Estimates, from a fitted model

For each compound: ML-estimated static dielectric constant; ML-estimated mean atomic volume [Å³]; ML-estimated coefficient of linear thermal expansion [ppm/K]; ML-estimated Debye temperature [K]
Na4PbO6N2, 8.9, 14.28, 32.1, 267
Ba2La0.0054Ce0.0126HoNbO6.04, 39.8, 15.04, 7.6, 436
sodium niobium zinc oxide (NaNbZnO4) (P4322), 13.5, 12.24, 13.5, 441
strontium titanium iron oxide (SrTi2FeO6) (P4mm), 221, 11.16, 9.5, 520
Sr2TiSn2Se8, 21.9, 28.0, 15.1, 194
Fe2Si3Pd6O14, 8.5, 11.71, 7.0, 388
calcium strontium manganese sulfide (Ca0.35Sr0.65MnS3), 13.7, 21.5, 14.5, 307
Na0.891Rb0.009Mg0.05TaO3, 114, 12.16, 8.2, 503
mercury bismuth fluoride (HgBi2F8), 24.5, 13.98, 20.2, 231
erbium scandium oxide (ErScO3), 23.4, 12.17, 8.7, 512
calcium gadolinium lanthanum oxide (Ca4GdLa3O10), 23.6, 15.42, 11.0, 421
K3CrO2, 9.0, 21.9, 24.0, 272
BaGeSiO5, 9.5, 14.00, 8.9, 435
yttrium manganese tin oxide (Y2MnSnO6), 15.2, 12.65, 8.5, 465
Ba5P2Ta2O15, 14.4, 15.36, 11.3, 337
YSnAs7Pd3O24, 7.5, 14.04, 8.1, 346